A fitted model's guesses (not first-principles results)

InxAl1−xP (x = 0.1875)/AlAs interface, strained to InP (001) | ML-HSE06+SOC (remark: this method failed a lab check) | VBO (In0.1875Al0.8125P relative to AlAs) -0.19 eV
Cu(001) in contact with rock salt-structured VN(001) | ML-r²SCAN+rVV10 (remark: this method failed a lab check) | work of separation (WoS) 1.88 J/m²
ordered CaTe0.25Se0.75 (space group R3m, rhombohedral), point defect Te_Ca | ML-DD-RSH-CAM (remark: further charges may be stable) | (+/0) donor level above the valence band 1.28 eV
tetragonal Dy2Ge2O7, point defect N_O | ML-DD-RSH-CAM (remark: further charges may be stable; 4f levels left out) | (0/-) acceptor level above the valence band 4.17 eV
C3H4N8O4 (space group P-1) | ML-r²SCAN+rVV10 | effective mass of a hole (m*h) 10.2 m₀
K2ZnF4 (space group Fd-3m), (211) surface | ML-r²SCAN | ionization potential (IP) 6.12 eV
Li4PrPu3Se8 (space group R-3m, rhombohedral) | ML-r²SCAN | enthalpy of formation -1.80 eV/atom
NaSc2AsS2(01-18) surface (space group R-3m, rhombohedral) | ML-r²SCAN+rVV10 | ionization potential (IP) 4.54 eV
KTaxSb1−xO3 (x = 0.75)/AgTaO3 interface, strained to K0.5Ag0.5NbO3 (001) | an ML model of a dielectric-dependent hybrid+SOC (remark: this method failed a lab check) | CBO (AgTaO3 relative to KTa0.75Sb0.25O3) 0.02 eV
Na(110) (Im-3m) deposited on HfS2(0001) (P-3m1) | ML-r²SCAN+rVV10 (remark: this method failed a lab check) | work of interfacial separation 0.96 J/m²
BaIr13 (space group Fm-3c, cubic), point defect V_Ir[0], Ir-rich | ML-r²SCAN | formation energy E_f 1.02 eV
V10C3S4 (space group R-3m, rhombohedral) | ML-r²SCAN | enthalpy of formation -0.78 eV/atom
amorphous Dy0.8Hf0.2O1.6 on 4H-SiC | ML-r²SCAN with hybrid band edges (remark: a learned potential made the glass; this method failed a lab check; 4f levels left out) | CBO (Dy0.8Hf0.2O1.6 minus 4H-SiC) 0.03 eV
Rh (space group Fm-3m, cubic), dilute Cu impurity | ML-r²SCAN | solution energy referenced to the solute's elemental chemical potential 0.30 eV
As-W glass (49 at.% W, balance As) | ML-r²SCAN+rVV10 (remark: a learned potential made the glass) | mass density 11.17 g cm⁻³
Ti2Ir2BiSb (space group Pm), Sn on Sb's site | ML-r²SCAN with HSE06 band edges (remark: further charges may be stable) | (0/-) acceptor level above the valence band 0.02 eV